None of the values below was calculated or measured; each is a machine-learned estimate of what the named method would yield. Some random noise has been added.

Method: surrogate HSE06; property: total binding energy; structure: the dopant-decorated vacancy SSeV in diamond-cubic Ge (Fd-3m) (remark: all defects neutral); value: about 4.5 eV.
The table lists the surrogate HSE06 pairing energy (isolated neutral defects minus neutral pair, positive if bound) for oxygen on the S sublattice with arsenic substituting for S as its nearest neighbour in 1L WS₂ as 0.2 eV.
According to surrogate r²SCAN, the relaxed separation work (lower of the values for leaving the impurity on the film or on the substrate) for an interface holding nitrogen at 1/2 monolayer coverage between Cu₃Au(111) and Al-terminated 211 MAX-type Ti₂AlN(0001) (remark: not checked against measurements) equals 1.7 J/m2.
For Sc(0001) bonded to spinel-type MgAl₂O₄(001) with 7.7 atoms of nitrogen per square nanometre in between (remark: not checked against measurements), surrogate r²SCAN gives the separation energy per unit area (after relaxation, impurity kept on the side that minimizes the energy) as 1.4 J/m2.
For Rh(111) in contact with Ti-terminated 312 MAX-type Ti₃SiC₂(0001) across an interface containing chlorine at an areal density of 14.1 nm^-2 (remark: not checked against measurements), the relaxed work of separation at the surrogate r²SCAN level of theory is 0.74 J/m2.
The attachment energy (one extra neutral interstitial joining a neutral cluster, positive if bound) that surrogate HSE06 assigns to a single sodium interstitial added to a vacant site bordered by three Ge in substitutional positions in diamond cubic Si (Fd-3m) is 2.0 eV.
The surrogate r²SCAN+rVV10 relaxed work of separation for the Fe(110)/rock salt-type NaCl(110) stack with fluorine at a dose of 3.0e14 cm^-2 between the layers (remark: this method failed a lab check: a work of adhesion's change between two substrates) is 0.9 J/m2.
Modelling the chlorine–nitrogen complex (Cl$_\text{i}$–N$_\text{i}$) in tetragonal ZrSiO$_4$ (I4$_1$/amd) with surrogate HSE06, one finds that the E$_{bind}$ (neutral defects, energy released on pairing) is 2.9 eV.
Surrogate r²SCAN+rVV10 puts the film-substrate work of separation (including relaxation, with the impurity remaining on the surface where it is more stable) for the W(110)/SiO₂(111) (α-cristobalite type) junction incorporating carbon at 7.6 atoms per nm² (remark: this method failed a lab check: a work of adhesion's change between two substrates) at 1.0 J/m2.
Note that the surrogate HSE06 binding energy (positive if they attract) (between neutral defects) for an aluminum–lanthanum defect pair (Al<sub>i</sub>–La<sub>Si</sub>) in zinc-blende Si<sub>0.5</sub>Ge<sub>0.5</sub> (F-43m, No. 216, atomically ordered alloy) is 2.9 eV.
Result for Cu(001) on rock salt-type TiC(110) with 2.5 atoms/nm² of chlorine trapped beneath the film (remark: not checked against measurements), surrogate r²SCAN level, relaxed interfacial work of separation: 2.4 J/m2.
Within the surrogate r²SCAN approximation, the dopant segregation energy (positive if the dopant prefers the semiconductor interior to every interface site) for the Te_Si substitutional defect located at the Si(100)/Ta₀.₇Ga₀.₃O₂.₂ boundary (remark: an idealized interface; a learned potential made the glass) takes the value -0.7 eV.
Note on the chlorine–oxygen complex (Cl_i–O_Si) in diamond cubic Si (Fd-3m): binding energy E_b for neutral defects (energy cost of separating the pair) with surrogate HSE06 is 2.9 eV.
With the surrogate HSE06 functional, the Eb (neutral defects, isolated defects minus complex) for a defect pair of a Ca-for-Ga substitution and a Ni interstitial defect in wurtzite gallium nitride works out to about 2.9 eV.
